# A fitted model's guesses for possibly hypothetical materials (not simulated directly)

Within ML-DD-RSH-CAM, Ge on Al's site in Al5Sb3Se3 in Pmm2 (remark: further charges may be stable) is found to have a charge-state transition level (0/1+) referenced to the VBM of 1.39 eV.
Within ML-DD-RSH-CAM, interstitial Cu in In4Sn3O12 in P1 (remark: further charges may be stable) is found to have a charge-state transition level (0/1+) referenced to the VBM of 3.82 eV.
F substituting for O in ordered In$_{1.5}$Ga$_{0.5}$O$_3$ in R-3 was studied in ML-r2SCAN with HSE06 band edges (remark: further charges may be stable), where its charge-state transition level (0/1+) referenced to the VBM equals 2.95 eV.
Cl substituting for S in Al$_2$Na$_2$S$_6$Si in Cc was studied in ML-r2SCAN with HSE06 band edges (remark: further charges may be stable), where its charge-state transition level (0/1+) referenced to the VBM equals 2.96 eV.
Zr substituting for Se in Ga$_7$Se$_{20}$Y in Cm was studied in ML-HSE06 (remark: further charges may be stable), where its charge-state transition level (0/1+) referenced to the VBM equals 1.16 eV.
Within ML-r2SCAN with HSE06 band edges, C substituting for O in Ag$_2$GeMgO$_4$ in I-4 (remark: further charges may be stable) is found to have a charge-state transition level (0/1+) referenced to the VBM of 1.08 eV.
N substituting for O in yttrium vanadate in I4$_1$/a was studied in ML-r2SCAN with HSE06 band edges (remark: further charges may be stable), where its charge-state transition level (0/1+) referenced to the VBM equals 1.90 eV.
Within ML-r2SCAN with HSE06 band edges, Bi substituting for Pb in lead potassium sulfate in R-3m (remark: further charges may be stable) is found to have a charge-state transition level (0/1+) referenced to the VBM of 4.14 eV.
An O self-interstitial in As$_2$B$_6$HfO$_{16}$ in C2 was studied in ML-r2SCAN with HSE06 band edges (remark: further charges may be stable), where its charge-state transition level (0/1+) referenced to the VBM equals 1.61 eV.
Sc substituting for Ga in BaGaNdO$_4$ in P2$_1$2$_1$2$_1$ was studied in ML-HSE06 (remark: further charges may be stable; 4f levels left out), where its charge-state transition level (0/1+) referenced to the VBM equals 0.72 eV.
Cr substituting for Sb in Na$_3$O$_3$Sb in I-43m was studied in ML-r2SCAN with HSE06 band edges (remark: further charges may be stable), where its charge-state transition level (0/1+) referenced to the VBM equals 1.14 eV.
Within ML-HSE06, Fe substituting for Ca in grossite (monocalcium dialuminate) (remark: further charges may be stable) is found to have a charge-state transition level (0/1+) referenced to the VBM of 2.19 eV.
A Ga-on-Ca antisite in monocalcium gallate in P2$_1$/c was studied in ML-DD-RSH-CAM (remark: further charges may be stable), where its charge-state transition level (0/1+) referenced to the VBM equals 5.38 eV.
Within ML-HSE06, O on Sb's site in BaAgSb in P63/mmc (remark: further charges may be stable) is found to have a charge-state transition level (0/1+) referenced to the VBM of 0.09 eV.
Within ML-HSE06, Cu on Be's site in BeCN2 in I-4m2 (remark: further charges may be stable) is found to have a charge-state transition level (0/1+) referenced to the VBM of 0.01 eV.